None of the values below was calculated or measured; each is a machine-learned estimate of what the named method would yield. Some random noise has been added.

For one N atom in place of a host Se atom as a nearest neighbour of the Cr adatom in single-layer MoSe₂, the neutral binding energy (referenced to the two isolated neutral defects, positive if pairing is favoured) at the ML-HSE06 level of theory is about 1.5 eV.
The ML-HSE06 result for the pairing energy (neutral pair from neutral constituents, energy cost of separating the pair) of the O vacancy next to the Cl interstitial in θ-Al2O3 is 9.5 eV.
Property: binding energy (positive if they attract) (between neutral defects); system: the Mg(Sn)–Pd(i) pair in α-OSn; ML-HSE06 value: about 0.6 eV.
This section concerns a complex of a substitutional Mn impurity at the Si site and a substitutional vanadium impurity at the Si site in 4H-silicon carbide, whose binding energy (neutral defects, isolated defects minus complex) in ML-HSE06 is 2.7 eV.
